Output of a DFT surrogate for possibly hypothetical materials:

With ML-r²SCAN, we obtain for intermetallic Rh₂IrAl₃ (P4/mmm) a longitudinal elastic wave velocity (vl) of 6.28 km s⁻¹. Calculations on Ta3MoCr8 (P3m1) with ML-r²SCAN yield a longitudinal elastic wave velocity (vl) of 5.82 km s⁻¹. Calculations on Pr₂Ge₂O₇ (Fd-3m) with ML-r²SCAN yield a longitudinal elastic wave velocity (vl) of 7.06 km s⁻¹. Calculations on Ta4SnTeAuC (P-6m2) with ML-r²SCAN yield a longitudinal elastic wave velocity (vl) of 4.26 km s⁻¹. With ML-r²SCAN, we obtain for intermetallic Sr₂ScSn₈ (P4/mmm) a longitudinal elastic wave velocity (vl) of 3.44 km s⁻¹. Calculations on BaCr₂B₆ (barium chromium boride) (Immm) with ML-r²SCAN yield a longitudinal elastic wave velocity (vl) of 8.23 km s⁻¹. With ML-r²SCAN, we obtain for Sr₃Mg₆Sc₄Al₉Cu₆ (Immm) a longitudinal elastic wave velocity (vl) of 5.71 km s⁻¹. Calculations on LaY3Sc4Be8B8 (P4/nmm) with ML-r²SCAN yield a longitudinal elastic wave velocity (vl) of 7.73 km s⁻¹. Calculations on intermetallic ZrZn₂Cr₂Ru (Immm) with ML-r²SCAN yield a longitudinal elastic wave velocity (vl) of 5.26 km s⁻¹. With ML-r²SCAN, we obtain for Zr₂Sc₂In₂H₉ (zirconium scandium indium hydride) (Cmmm) a longitudinal elastic wave velocity (vl) of 5.34 km s⁻¹. Calculations on PdAu2Zn (I4/mmm) with ML-r²SCAN yield a longitudinal elastic wave velocity (vl) of 3.69 km s⁻¹. Calculations on spinel Lu₂MnS₄ with ML-r²SCAN yield a longitudinal elastic wave velocity (vl) of 4.54 km s⁻¹. With ML-r2SCAN+rVV10, we obtain for H₂₁C₉Cl₂O₂ (P-1) a longitudinal elastic wave velocity (vl) of 3.92 km s⁻¹. Calculations on Sc₂P₃Fe (Pmma) with ML-r²SCAN yield a longitudinal elastic wave velocity (vl) of 7.19 km s⁻¹. With ML-r²SCAN, we obtain for Ta6LaNi (I4/mmm) a longitudinal elastic wave velocity (vl) of 3.84 km s⁻¹. Calculations on C₁₈H₁₀Co₂CuO₁₄ (P-1) with ML-r2SCAN+rVV10 yield a longitudinal elastic wave velocity (vl) of 5.27 km s⁻¹. With ML-r²SCAN, we obtain for NbCu9Si6Tc4 (P-6) a longitudinal elastic wave velocity (vl) of 6.17 km s⁻¹. With ML-r²SCAN, we obtain for intermetallic ZrRh₂Cd (Fm-3m) a longitudinal elastic wave velocity (vl) of 5.14 km s⁻¹. Calculations on Y₁₀Ga₂Ge₅Te₁₃ (C2/m) with ML-r2SCAN+rVV10 yield a longitudinal elastic wave velocity (vl) of 3.94 km s⁻¹. With ML-r²SCAN, we obtain for NdNi₉Ge₂ (neodymium nickel germanide) (Pmm2) a longitudinal elastic wave velocity (vl) of 5.48 km s⁻¹. With ML-r²SCAN, we obtain for intermetallic Ho₃Rh₈Sn₄ (P6₃mc) a longitudinal elastic wave velocity (vl) of 4.58 km s⁻¹. With ML-r²SCAN, we obtain for NaCl (sodium chloride) (Fm-3m) a longitudinal elastic wave velocity (vl) of 4.85 km s⁻¹. With ML-r²SCAN, we obtain for Mg₆PaSi₄SnPd₁₀ (C2/m) a longitudinal elastic wave velocity (vl) of 4.82 km s⁻¹. Calculations on Ti3RhN4 (Immm) with ML-r²SCAN yield a longitudinal elastic wave velocity (vl) of 8.87 km s⁻¹. Calculations on Cs₃Co₂F₇ (cesium cobalt fluoride) (C2) with ML-r2SCAN+U yield a longitudinal elastic wave velocity (vl) of 3.70 km s⁻¹. Calculations on La₂TeGa (Fmm2) with ML-r²SCAN yield a longitudinal elastic wave velocity (vl) of 3.85 km s⁻¹. Calculations on BaW(PO₄)₂ (C2/m) with ML-r2SCAN+U yield a longitudinal elastic wave velocity (vl) of 4.77 km s⁻¹. Calculations on intermetallic Ti₆AgBi₂ (P-62m) with ML-r²SCAN yield a longitudinal elastic wave velocity (vl) of 4.55 km s⁻¹. Calculations on V6Mn5Ge (Immm) with ML-r²SCAN yield a longitudinal elastic wave velocity (vl) of 5.38 km s⁻¹. Calculations on intermetallic CaPt₂InZn (P4/nmm) with ML-r²SCAN yield a longitudinal elastic wave velocity (vl) of 3.67 km s⁻¹. With ML-r²SCAN, we obtain for intermetallic Sr₃La₂ (R-3m) a longitudinal elastic wave velocity (vl) of 2.72 km s⁻¹. With ML-r²SCAN, we obtain for Hf₃Mn₂AlB₇ (hafnium manganese aluminum boride) (P6/mmm) a longitudinal elastic wave velocity (vl) of 6.96 km s⁻¹.